Q: What does ML-DFT-r2SCAN give for the (10-11) surface of NH4YbCl3 (R3)?
A: The ionization energy is 3.24 eV.

Q: What does ML-DFT-r2SCAN give for Na2UTe2O10 (C2/m)?
A: The high-frequency dielectric constant is 3.44.

Q: What does ML-DFT-r2SCAN give for Ca5Al2As6 (Pbam, No. 55)?
A: The average electron effective mass is 0.38 mₑ.

Task: estimate the ML-DFT-r2SCAN result for Ca2RuO5 (P-1, No. 2).
Answer: average electron effective mass 9.6 mₑ

Task: estimate the ML-r²SCAN+rVV10 with HSE06 band edges result for RbF(100) (Fm-3m) on a RbCaF3(100) (Pm-3m) substrate.
Answer: valence-band edge of RbF above that of RbCaF3 0.54 eV

Q: What does ML-r²SCAN+rVV10 give for a-HfO2-BaO (49 mol% BaO, balance HfO2) (remark: a learned potential made the glass)?
A: The elastic modulus (E) is 67 GPa.

Task: estimate the ML-r²SCAN+rVV10 result for Ba9As2Se6(001) (Cmcm, No. 63).
Answer: specific surface energy 0.53 J m⁻²

Task: estimate the ML-DFT-r2SCAN result for trigonal Li2ZrF6.
Answer: predicted VBM–CBM gap 7.25 eV

Q: What does ML-r²SCAN+U give for Tl2U3TaO12 (P-1, No. 2)?
A: The average electron effective mass is 25.4 mₑ.

Q: What does ML-r²SCAN+rVV10 give for Pb(111) on Si2N2O(010) (sinoite structure) (remark: this method failed a lab check)?
A: The reversible work per unit area to separate the interface into two free surfaces is 0.93 J m⁻².

Task: estimate the ML-DFT-r2SCAN result for a-TeO2-Al2O3-MgO-SnO2 (25 mol% Al2O3, 13.7 mol% MgO and 8.8 mol% SnO2, balance TeO2) (remark: a learned potential made the glass).
Answer: static k value 12.5

Q: What does ML-DFT-r2SCAN give for Nb3BSe3 (P21/m)?
A: The plasma energy ħω_p is 1.88 eV.

Q: What does ML-DFT-r2SCAN give for BaYInO4 (P21/c) (remark: without LO-TO splitting)?
A: The ω_max(Γ) is 652 cm⁻¹.

Task: estimate the ML-DFT-r2SCAN result for a-SrO-SiO2-Al2O3-Y2O3 (36.4 mol% SiO2, 17 mol% Al2O3 and 4.2 mol% Y2O3, balance SrO) (remark: a learned potential made the glass).
Answer: predicted energy gap including band tails 4.22 eV

Q: What does ML-r²SCAN+rVV10 give for a-Ge6Se82Si12 (remark: a learned potential made the glass)?
A: The elastic modulus (E) is 11.8 GPa.

Task: estimate the ML-DFT-r2SCAN result for Pt3La on amorphous HfSiO4 (remark: a learned potential made the glass; this method failed a lab check).
Answer: eWF 4.25 eV

Task: estimate the ML-DFT-r2SCAN result for amorphous B33K27Si23Al17 oxide (remark: a learned potential made the glass).
Answer: static k value 5.46

Q: What does ML-r²SCAN+rVV10 give for TaC(100) (Fm-3m) on Cu(110) (Fm-3m) (remark: this method failed a lab check)?
A: The work per unit area to separate the interface into two free surfaces is 2.34 J m⁻².

Task: estimate the ML-r²SCAN, quasi-harmonic to first order result for Fe2Sn (P-3m1, No. 164).
Answer: r2SCAN-calculated average linear thermal expansivity at T = 300 K 17.7 10⁻⁶/K

Task: estimate the ML-DFT-r2SCAN result for Ba8CuGa2 (C2/m, No. 12).
Answer: predicted VBM–CBM gap 0.00 eV

Task: estimate the ML-r²SCAN+U, with HSE06's ε∞ result for Ca2CrO4 (I4/m).
Answer: static dielectric constant κ 20.6

Q: What does ML-r²SCAN+rVV10 with HSE06 band edges give for WS2(0001) (P63/mmc) on a Sb2S3(100) (Pnma) substrate?
A: The valence-band edge of WS2 above that of Sb2S3 is 0.28 eV.

Task: estimate the ML-r²SCAN+rVV10 with HSE06 band edges result for a Cu(001)/TiO2-terminated BaTiO3(001) stack.
Answer: n-type SBH -0.03 eV

Task: estimate the ML-r²SCAN+U result for Tl2Mn(BO3)2 (P-42m) (at 300 K).
Answer: lattice thermal conductivity without isotope scattering 1.11 W m-1 K-1